formula & space group & system & theory & remark & result \\
\hline
Al2Ni3P3O14 & P312 & - & ML-DFT (r2SCAN) & - & energy offset between the first and second valence bands 0.01 eV \\
Al3Cu3Si10Ge5Au6 & I4mm & - & ML-DFT (r2SCAN) & - & D_calc 7.3 g cm⁻³ \\
HgZn2Se3 & Cc & lanthanum substituting for mercury (LaHg), in the growth that favours it most & ML-r²SCAN+rVV10 with HSE06 band edges & further charges may be stable & energy of formation for net charge +1 with the electron chemical potential at the VBM 0.8 eV \\
Cu4Tc5N & C2/m & - & ML-DFT (r2SCAN) & - & optical absorption per unit volume of a small spherical particle in water between 400 and 700 nm 10 μm²/μm³ \\
GaTe & R-3m & N on Te's site & ML-DD-RSH-CAM & further charges may be stable & (0/-) CTL below the CBM 0.9 eV \\
Ba2Ni4SbAs3 & P-4m2 & - & ML-DFT (r2SCAN) & - & product of resistivity and mean free path 16 ×10⁻¹⁶ Ω m² \\
Ti3Mn2Co & P4/mmm & - & ML-DFT (r2SCAN) & - & transverse contraction ratio 0.27 \\
Na2Cu4BiO5 & P-3m1 & - & ML-r²SCAN+rVV10 & - & modulus of the electron spin polarization P(E_F) 39 % \\
C8H20N10Ni & P2_1/c & - & ML-r²SCAN+rVV10 shifted to the HSE06 gap & - & ideal solar cell efficiency η (thickness L = 0.5 μm, direct absorption) 0 % \\
Gd2MoO6 & I-42m & (101) surface & ML-DFT (r2SCAN) & - & occupied surface-state level above the bulk VBM 0.20 eV \\
Ca2ScRh4Sb3 & P-4m2 & - & ML-DFT (r2SCAN) & - & Im ε_inter at ħω = 2 eV 14 \\
Hg2CdSeS2 & Cmc2_1 & - & ML-r²SCAN+rVV10 & - & Debye temperature (Θ_D) 157 K \\